1. Y2Ga2Sn in Cmcm: ML-r2SCAN reflectance (650 nm) 49.8 %
2. Ti2Ir5InP2 in P4/mbm: ML-r2SCAN reflectance (650 nm) 52.8 %
3. VPdRu2 in P4/mmm: ML-r2SCAN reflectance (650 nm) 72.3 %
4. Ba2MgGa3 in Imm2: ML-r2SCAN reflectance (650 nm) 49.7 %
5. Zr2NbZn in P4/mmm: ML-r2SCAN reflectance (650 nm) 52.0 %
6. HfRh2Zn in Fm-3m: ML-r2SCAN reflectance (650 nm) 56.6 %
7. MgY2Ag2 in R-3: ML-r2SCAN reflectance (650 nm) 60.7 %
8. Pt3InO6 in Cmmm: ML-r2SCAN reflectance (650 nm) 31.4 %
9. Ti6Zn3Cr2Ge9Rh14 in Im-3m: ML-r2SCAN reflectance (650 nm) 55.2 %
10. La7Ce14Si3 in C2: ML-r2SCAN reflectance (650 nm) 64.8 %
11. Co5ZrP2 in Immm: ML-r2SCAN reflectance (650 nm) 56.6 %
12. Sr4FeGe6Pd2 in I4/mmm: ML-r2SCAN reflectance (650 nm) 52.6 %
13. LaMnPt6 in P4/mmm: ML-r2SCAN reflectance (650 nm) 56.1 %
14. Ba3P8Pd3O2 in Amm2: ML-r2SCAN+rVV10 reflectance (650 nm) 31.1 %
15. Ta2ZnP in P2_1/m: ML-r2SCAN reflectance (650 nm) 52.2 %
16. Rh7SnBi2Fe2 in C2/m: ML-r2SCAN reflectance (650 nm) 63.2 %
17. PtMn2Ni9 in P4/mmm: ML-r2SCAN reflectance (650 nm) 61.6 %
18. Sr2La3Sc4Ti6C9S6 in Pmmn: ML-r2SCAN reflectance (650 nm) 36.5 %
19. VRuRhGa in F-43m: ML-r2SCAN reflectance (650 nm) 57.1 %
20. ZrTiSn2Sb2 in C2/m: ML-r2SCAN reflectance (650 nm) 53.5 %
21. Al3Ag2B3Ir3Ru in Pmmm: ML-r2SCAN reflectance (650 nm) 45.8 %
22. Ca2IrAs2 in C2/m: ML-r2SCAN reflectance (650 nm) 38.7 %
23. Rh3Sn4 in R-3m: ML-r2SCAN reflectance (650 nm) 52.9 %
24. Ba4Zr2ScSn6Pt3 in C2/c: ML-r2SCAN reflectance (650 nm) 46.6 %